Estimates, from a fitted model

For each compound: ML-estimated atomic volume [Å³]; ML-estimated bulk modulus [GPa]; ML-estimated isotropic shear modulus [GPa]; ML-estimated Debye temperature θ_D [K]; ML-estimated Young modulus [GPa]
AgBa₂AlTe₄ is 33.6 32.7 17.5 173 44.2
CsLiYInS₄ is 25.8 35.2 19.5 246 49.3
HfCuN₂ is 11.70 192 85 399 215
MnTl₂Cl₆ is 25.6 20.5 9.1 149 22.9
OH₉P₉ is 14.57 10.8 6.7 271 16.8
Li₃AuTe₂ is 21.8 32.7 15.9 191 40.4
Ga₀.₃Mn₀.₇ is 13.46 108 64 397 163
HfAuAl (P6̄m2) is 17.82 148 71 295 183
CuGe₂ is 16.94 91 39.4 321 104
ErMgGa₂Sc is 21.1 70 43.1 309 108
K₃Sr₈Ga₃Se₁₀S₄ is 27.8 36.6 20.5 227 51
AlHg₂SbI₄ is 37.5 16.3 7.1 108 18.8
Rb₂TcBr₆ is 32.3 14.9 7.4 132 18.8
BaPb₂Ag₂Se₆ is 27.1 38.3 16.1 157 41.6
CeMgSi2 is 20.9 79 51 371 127
CaPt₂S₃ is 19.45 94 26.3 234 69
BaGdKO₃ is 18.36 73 38.7 320 98
Mg5CuBi3 is 25.5 44.1 22.0 213 55
KH5C6O6I2 (P21/c) is 14.00 11.7 6.4 211 16.2
DyH₅C₄SO₇F₂ is 11.20 25.2 13.0 298 33.2
NaCd₀.₉Sn₁.₁O₄ is 12.72 116 49.7 399 129
SiZn₃F₂O₄ is 11.42 118 44.5 439 118
La₆Y₂MoPb₃O₁₈ is 16.20 95 43.0 331 115
Rb₃Bi₂ is 46.3 15.4 6.5 114 16.7